ML-r2SCAN+U, with HSE06's ε∞ gives PtTiNi2O6 (R3) a static dielectric constant κ of 16.2. ML-r²SCAN predicts that VBa2N3 (C2/c) has a static dielectric constant κ of 21.1. ML-r²SCAN predicts that LuLaBa2Sb2O10 (Pm) has a static dielectric constant κ of 18.6. ML-r2SCAN+U and HSE06 gives WIn6MgO12 (P-1) a static dielectric constant κ of 13.6. ML-r2SCAN+rVV10 predicts that YLaP2S8 (Cm) has a static dielectric constant κ of 9.2. ML-HSEsol gives Al4MgSe7 (C2) a static dielectric constant κ of 7.6. ML-r²SCAN predicts that BiCdSe2Br (C2/m) has a static dielectric constant κ of 34.9. ML-r2SCAN+U and HSE06 gives Sr4MnSi6Pb4O21 (R-3c) a static dielectric constant κ of 13.5. ML-r2SCAN and r2SCAN+rVV10 predicts that Hg3TeW6Se2S9 (Imm2) has a static dielectric constant κ of 13.3. ML-r2SCAN+U and HSE06 predicts that Zn3Mo2Se8(TeSe3) (C2/m) has a static dielectric constant κ of 12.4. ML-r2SCAN and r2SCAN+rVV10 predicts that Hg3AsSe4Br (P6_3mc) has a static dielectric constant κ of 16.1. ML-r2SCAN and r2SCAN+rVV10 predicts that In5As3Te3 (Pmm2) has a static dielectric constant κ of 14.8. ML-GGA-PBEsol gives BaLaZrN3 (P21/m) a static dielectric constant κ of 50.5. ML-r2SCAN+U, with HSE06's ε∞ predicts that PuSr2Cs3O6 (C2/m) has a static dielectric constant κ of 13.6. ML-r2SCAN and r2SCAN+rVV10 predicts that CaI2 (Pnma) has a static dielectric constant κ of 6.49. ML-r2SCANh predicts that Ba7Mo4RuPtO23 (P21) has a static dielectric constant κ of 18.2. ML-PBE0 predicts that Ti10Si3PbO27 (P1) has a static dielectric constant κ of 32.3. ML-r²SCAN predicts that WS2O (P-1) has a static dielectric constant κ of 14.1. ML-r2SCAN and HSE06 gives In4Na5Si4Se16F (I-4) a static dielectric constant κ of 9.5. ML-r2SCAN and HSE06 predicts that Cs2Hf2O5 (C2/m) has a static dielectric constant κ of 11.6. ML-PBEsol+U gives Ru2ScSr3O9 (P6_3/mmc) a static dielectric constant κ of 35.1. ML-r2SCAN+U, with HSE06's ε∞ gives InScAu2O4 (R-3m) a static dielectric constant κ of 10.5. ML-r2SCAN and HSE06 predicts that Ga2MnSeS3 (P1) has a static dielectric constant κ of 8.2. ML-HSE gives Au6Cu2CaO12 (Cc) a static dielectric constant κ of 8.9.